Estimates for ideal, clean interfaces

rhombohedral Sb2Te3(0001) with a B2 YAg(110) overlayer
functional: ML-estimated r²SCAN+rVV10
remark: this method failed a lab check: work of separation
work of separation: 1.48 J/m²

orthorhombic YCuS2(100) with a monoclinic Ni5Ge3(100) overlayer
functional: ML-estimated r²SCAN+rVV10
remark: this method failed a lab check: work of separation
work of separation: 1.27 J/m²

L12 NbRh3(110) with a tetragonal TiSb2(110) overlayer
functional: ML-estimated r²SCAN+rVV10
work of separation: 3.46 J/m²

cubic ScPt(111) with a cubic SrMg(110) overlayer
functional: ML-estimated r²SCAN+rVV10
work of separation: 2.31 J/m²

Pb(111) on TaN-ended TaN(11−21) (ε-TaN structure)
functional: ML-estimated r²SCAN+rVV10
remark: this method has passed no lab check, and failed one on pairs that react
work of separation: 1.62 J/m²

orthorhombic SrH2(100) with an orthorhombic La3TaO7(100) overlayer
functional: ML-estimated r²SCAN+rVV10
work of separation: 0.96 J/m²

hexagonal Zr3Al3C5(0001) with an α-Al(111) overlayer
functional: ML-estimated r²SCAN+rVV10
work of separation: 1.98 J/m²

orthorhombic LaScO3(100) with an orthorhombic YSi(001) overlayer
functional: ML-estimated r²SCAN+rVV10
remark: this method failed a lab check: work of separation
work of separation: 1.41 J/m²